Estimated by a model fitted to DFT

{"compound": "Ti3Se4(10-10) on top of thorium(110)", "method": "surrogate r2SCAN+rVV10", "work per unit area to separate the interface into two free surfaces [J m-2]": 2.21}
{"compound": "Pt3Si(11-1) on top of TiRu(100)", "method": "surrogate r2SCAN+rVV10", "work per unit area to separate the interface into two free surfaces [J m-2]": 5.05}
{"compound": "Pm-3m TiRe(100) on Pm-3m Ca3PN(100)", "method": "surrogate r2SCAN+rVV10", "remark": "this method failed a lab check: work of separation", "work per unit area to separate the interface into two free surfaces [J m-2]": 2.39}
{"compound": "AlInP2(100) [zincblende (110)] on top of lithium telluride (111)", "method": "surrogate r2SCAN+rVV10", "work per unit area to separate the interface into two free surfaces [J m-2]": 0.5}
{"compound": "Fm-3m DyH2(111) on Fddd RuGa2(001)", "method": "surrogate r2SCAN+rVV10", "remark": "this method failed a lab check: work of separation", "work per unit area to separate the interface into two free surfaces [J m-2]": 2.22}
{"compound": "NbRu(110) on top of germanium(111)", "method": "surrogate r2SCAN+rVV10", "remark": "this method failed a lab check: work of separation", "work per unit area to separate the interface into two free surfaces [J m-2]": 3.21}
{"compound": "LiPd(10-10) on top of copper(I) bromide (100)", "method": "surrogate r2SCAN+rVV10", "remark": "this method failed a lab check: work of separation", "work per unit area to separate the interface into two free surfaces [J m-2]": 1.55}
{"compound": "P4/mmm CoPt(101) on Pm-3m RbHgF3(100)", "method": "surrogate r2SCAN+rVV10", "remark": "this method failed a lab check: work of separation", "work per unit area to separate the interface into two free surfaces [J m-2]": 1.58}
{"compound": "iridium monosilicide (010) on top of PtSn2(110)", "method": "surrogate r2SCAN+rVV10", "work per unit area to separate the interface into two free surfaces [J m-2]": 2.28}
{"compound": "Fm-3m YH2(110) on R-3c NaNO3(10-11)", "method": "surrogate r2SCAN+rVV10", "remark": "this method failed a lab check: work of separation", "work per unit area to separate the interface into two free surfaces [J m-2]": 1.24}
{"compound": "trigonal germanium dioxide (10-10) on top of ZnPtF6(01-12)", "method": "surrogate r2SCAN+rVV10", "work per unit area to separate the interface into two free surfaces [J m-2]": 1.7}
{"compound": "copper(100) on top of silver aluminum sulfide (110)", "method": "surrogate r2SCAN+rVV10", "remark": "this method failed a lab check: work of separation", "work per unit area to separate the interface into two free surfaces [J m-2]": 1.31}
{"compound": "SrSn(001) on top of tungsten monoboride (001)", "method": "surrogate r2SCAN+rVV10", "work per unit area to separate the interface into two free surfaces [J m-2]": 1.84}
{"compound": "SrTl(110) on top of body-centered cubic tungsten(100)", "method": "surrogate r2SCAN+rVV10", "work per unit area to separate the interface into two free surfaces [J m-2]": 2.39}
{"compound": "palladium(100) on top of AgScSe2(0001)", "method": "surrogate r2SCAN+rVV10", "remark": "this method failed a lab check: work of separation", "work per unit area to separate the interface into two free surfaces [J m-2]": 1.61}
{"compound": "MgPd(100) on top of AlInP2(112) [zincblende (110)]", "method": "surrogate r2SCAN+rVV10", "remark": "this method failed a lab check: work of separation", "work per unit area to separate the interface into two free surfaces [J m-2]": 2.3}